About these data: all values are estimated by a machine-learned model of the named method and are neither calculated nor measured. Some random noise has been added.

Evaluating the pairing energy for neutral pair from neutral constituents (positive means attraction) for a substitutional Se atom paired with the vanadium interstitial in cubic diamond (C) with ML-hybrid DFT (HSE06) gives about 1.52 eV.
We report the ML-hybrid DFT (HSE06) pair binding energy for neutral pair from neutral constituents (> 0 is attractive) for Ga on Al's site next to Sr on Al's site in rhombohedral LaAlO3 (R-3c) as 0.7 eV.
Note on interstitial Al next to interstitial Nb in h-BN (P63/mmc): binding energy (positive if they attract) (between neutral defects) with ML-hybrid DFT (HSE06) is about 3.1 eV.
Next is a barium–niobium defect pair ($\mathrm{Ba_{Ga}}$–$\mathrm{Nb_{i}}$) in wurtzite gallium nitride, where ML-hybrid DFT (HSE06) puts the binding energy (positive if they attract) (between neutral defects) at 4.3 eV.
Our ML-hybrid DFT (HSE06) estimate of the binding energy Eb (neutral defects, > 0 is attractive) for C on O's site next to Mg on La's site in rhombohedral LaAlO3 (R-3c) is 0.5 eV.
Note on the Au(W)–Zr(W) center in 2H-tungsten disulfide: binding energy of the complex (energy released on pairing) for neutral defects with ML-hybrid DFT (HSE06) is about 0.4 eV.
What does ML-hybrid DFT (HSE06) give for the pairing energy for neutral defects (positive if bound) of a vacancy of Ga next to Ba on Ga's site in β-Ga2O3 (C2/m)? 3.4 eV.
